Estimates for ideal, clean interfaces

Q: What does surrogate r2SCAN+rVV10 give for P-62m Pd2Si(10-10) on Pmn21 WTe2(001)?
A: The work of separation is 1.3 J/m^2.

Task: estimate the surrogate r2SCAN+rVV10 result for tetragonal Hf₂Ge(211)/cubic PbS(111) (remark: this method failed a lab check: work of separation).
Answer: work of separation 1.5 J/m^2

Task: estimate the surrogate r2SCAN+rVV10 result for Pnma GeSe(001) on Fm-3m BaF2(111).
Answer: work of separation 0.2 J/m^2

Q: What does surrogate r2SCAN+rVV10 give for tetragonal Nb₅Te₄(100)/cubic Sc₄C₃(110) (remark: this method failed a lab check: work of separation)?
A: The work of separation is 1.3 J/m^2.

Task: estimate the surrogate r2SCAN+rVV10 result for tetragonal Ni₃P(110)/hexagonal C(0001).
Answer: work of separation 0.4 J/m^2

Q: What does surrogate r2SCAN+rVV10 give for Fd-3m LiGa(100) on Fm-3m Cu(111)?
A: The work of separation is 2.2 J/m^2.

Q: What does surrogate r2SCAN+rVV10 give for I4/mcm Mo2B(101) on F-43m AlSb(110) (remark: this method failed a lab check: work of separation)?
A: The work of separation is 2.6 J/m^2.

Task: estimate the surrogate r2SCAN+rVV10 result for Fm-3m Rh2P(100) on I4/mmm La2BiO2(103).
Answer: work of separation 2.4 J/m^2

Task: estimate the surrogate r2SCAN+rVV10 result for Pm-3m NbO(100) on Fm-3m Au(110).
Answer: work of separation 3.3 J/m^2

Task: estimate the surrogate r2SCAN+rVV10 result for Pt₃Sn(111) on top of KMgF₃(110) (remark: this method failed a lab check: a work of adhesion's change between two substrates).
Answer: work of separation 0.5 J/m^2

Task: estimate the surrogate r2SCAN+rVV10 result for Im-3m Fe(110) on P4/mmm TiAlN2(001) [rock salt (100)].
Answer: work of separation 3 J/m^2

Q: What does surrogate r2SCAN+rVV10 give for cubic HoTl(110)/rock-salt NbN(100)?
A: The work of separation is 2 J/m^2.

Q: What does surrogate r2SCAN+rVV10 give for CuPd(110) on top of MgO(001) (remark: this method failed a lab check: a work of adhesion's change between two substrates)?
A: The work of separation is 1 J/m^2.

Task: estimate the surrogate r2SCAN+rVV10 result for Pa-3 PtP2(110) on P-4m2 AlInP2(100) [zincblende (110)].
Answer: work of separation 2.1 J/m^2

Q: What does surrogate r2SCAN+rVV10 give for rhombohedral MgPSe₃(0001)/hexagonal MoSe₂(0001)?
A: The work of separation is 0.3 J/m^2.

Task: estimate the surrogate r2SCAN+rVV10 result for Fm-3m Cu(110) on Pmmn Ag3Sn(100).
Answer: work of separation 2.5 J/m^2

Q: What does surrogate r2SCAN+rVV10 give for hexagonal WC(112̄0)/face-centered cubic Pd(110)?
A: The work of separation is 4.7 J/m^2.

Q: What does surrogate r2SCAN+rVV10 give for tetragonal Ta₂Ni(101)/cubic Ir(100)?
A: The work of separation is 6.2 J/m^2.

Task: estimate the surrogate r2SCAN+rVV10 result for tetragonal TiAl(101)/L12 ScRh₃(111).
Answer: work of separation 4.9 J/m^2

Q: What does surrogate r2SCAN+rVV10 give for tetragonal SrNb₄O₆(001)/high-temperature BaGeO₃(001) (remark: this method failed a lab check: work of separation)?
A: The work of separation is 1 J/m^2.

Task: estimate the surrogate r2SCAN+rVV10 result for Cmcm BaPd(111) on P63/mmc Ti(0001).
Answer: work of separation 2.5 J/m^2

Q: What does surrogate r2SCAN+rVV10 give for Pnma Sr2Ge(001) on Pmc21 AlGaN2(010) [wurtzite (10-10)]?
A: The work of separation is 1.4 J/m^2.

Q: What does surrogate r2SCAN+rVV10 give for tetragonal YSi₂(103)/hexagonal Zr(101̄1)?
A: The work of separation is 3.1 J/m^2.

Task: estimate the surrogate r2SCAN+rVV10 result for 3C-Ag(111)/NaCl-type InTe(111).
Answer: work of separation 1.3 J/m^2